All values below are estimates from a machine-learned model of what the named method would give, not calculations or measurements. Some random noise has been added.

According to ML-estimated r2SCAN, the work of separation (relaxed, with the impurity staying on whichever surface gives the lower energy) for Cu(111) in contact with corundum-type In2O3(01-12) across an interface containing N at a dose of 3.9e14 cm^-2 (remark: not checked against measurements) equals 0.7 J/m2.
The value we adopt for the ML-estimated r2SCAN+rVV10 work of separation after relaxation of TiN(001) on C49-type TiSi2(001) with 1.1e15 O atoms per square centimetre where the two meet (remark: this method has passed no lab check, and failed one on pairs that react) is 1.3 J/m2.
Note on the Ir(111)/α-silicon nitride-type Si3N4(0001) boundary decorated with B at a coverage of 0.11 ML (remark: this method failed its lab check): relaxed separation work (lower of the values for leaving the impurity on the film or on the substrate) with ML-estimated r2SCAN+rVV10 is 2.3 J/m2.
Next is TiSi2(001) (C49 structure) coated with Au(111), with Cr at 5.1 atoms per nm² at the boundary (remark: this method has passed no lab check, and failed one on pairs that react), where ML-estimated r2SCAN+rVV10 puts the interfacial work of separation at 2.8 J/m².
The relaxed film-substrate work of separation that ML-estimated r2SCAN assigns to the Sb(0001)-on-Hf-ended HfB2(0001) (aluminium diboride structure) interface carrying 4.9 Cr atoms per square nanometre (remark: not checked against measurements) is 2.8 J/m².
This section concerns Sb(0001) bonded to X1 oxyorthosilicate-type La2SiO5(100) with 1.33 ML of Cl in between (remark: not checked against measurements), whose relaxed work of separation in ML-estimated r2SCAN is about 0.32 J/m2.
The ML-estimated r2SCAN result for the work of separation (relaxed separated slabs minus the joined interface, per unit area, with the impurity on its preferred side) of the Bi(0001)-on-Ta-ended TaB2(0001) (aluminium diboride structure) interface carrying a sheet density of 4.8e14 H atoms per cm² (remark: not checked against measurements) is 1.1 J/m².
ML-estimated r2SCAN+rVV10 | ζ-Fe2N-type Mo2C(111) coated with RuAl(110), with O at a coverage of 0.71 ML at the boundary (remark: this method has passed no lab check, and failed one on pairs that react) | work of separation | 1.7 J/m²
The predicted impurity-modified work of separation for a film of Sn(100) on TiSi2(010) (C54 structure) with Cl at a dose of 6.6e14 cm^-2 at the interface (remark: not checked against measurements), using ML-estimated r2SCAN, is about 0.0 J/m2.
As for CoAl(110) bonded to ε-TaN-type TaN(11-20) with B at 0.21 monolayer coverage in between (remark: not checked against measurements), the work of separation after relaxation with ML-estimated r2SCAN comes out at about 2.0 J/m².
For Cu(001) bonded to MgF2(110) (rutile structure) with N at a coverage of 1/3 ML in between (remark: this method failed a lab check: a work of adhesion's change between two substrates), the relaxed film-substrate work of separation expected from ML-estimated r2SCAN+rVV10 is about 0.31 J/m².
